compound, symmetry, system, method, remark, result
Ba2AgSbO6, "I4/m, no. 87", "V_O^{0} center, under oxygen-rich conditions", ML-r²SCAN, -, formation enthalpy 1.35 eV
La2Tl, P-6m2, -, ML-GGA-PBEsol, -, intrinsic resistivity at 300 K 151 μΩ cm
R-3 CaPtF6(01-12)/P4/nmm SmSF(001) junction, -, -, ML-r2SCAN+rVV10, this method failed a lab check, separation work 0.73 J/m^2
C2H7N3S, R-3, -, ML-r²SCAN, -, total (electronic + ionic) dielectric constant 4.34
Al4SiC4, I-42m, "interstitial C, in the growth that favours it most", ML-r2SCAN with HSE06 band edges, further charges may be stable, E_form (EF at midgap) 3.64 eV
Na2GaAlS4, "I-4, no. 82", "interstitial sulfur diffusion, path: the easiest", ML-HSE06 on a learned potential's paths, -, migration energy barrier 0.55 eV
ScNbF7, "Fmmm, no. 69", -, ML-HSE, -, estimated VBM–CBM gap 2.53 eV
"melt-quenched amorphous germanium-antimony-sulfur (7 at.% Ge, 27 at.% Sb and 66 at.% S)", -, -, ML-r2SCAN with HSE06's shift, a learned potential made the glass; this method failed a lab check, estimated optical band gap (Tauc) 2.02 eV
Mg2TeS, I-42d, S vacancy, ML-HSE, further charges may be stable, (0/−1) acceptor level above the valence band 3.28 eV
In3AlP4, "P-43m, no. 215", Ni_In center, ML-r2SCAN with HSE06 band edges, further charges may be stable, (0/−1) acceptor level above the valence band 0.72 eV
LiCaB9(11-2) slab, "C2/m, no. 12", -, ML-r²SCAN, -, specific surface energy 1.99 J/m^2
Ta5Pt(310) slab, "C2/m, no. 12", -, ML-r²SCAN, -, vacuum work function 4.60 eV
"In0.625Al0.1875Ga0.1875As–In0.5Al0.25Ga0.25As0.3125P0.6875 heterointerface, pseudomorphic on InP(001)", -, -, ML-HSE06 + SOC, this method failed a lab check, ΔEv (In0.625Al0.1875Ga0.1875As relative to In0.5Al0.25Ga0.25As0.3125P0.6875) 0.23 eV
C17H17BrO3, "P-1, no. 2", -, ML-r2SCANh, -, high-frequency dielectric constant 2.80
TaInGaTe, P42/mnm, -, ML-r²SCAN, -, Drude plasma energy ħΩ_p 3.73 eV
TaON, P21/c, O vacancy, ML-r2SCAN with HSE06 band edges, further charges may be stable, (+1/0) donor level above the valence band 2.61 eV